At the ML-DFT-r2SCAN level, Zn2HfGeO6 (space group #132) shows a shear modulus μ of 70 GPa.

At the ML-DFT-r2SCAN level, Y0.42Al0.4Si0.18O1.59 glass (remark: a learned potential made the glass) shows a static dielectric constant ε_0 of 11.6.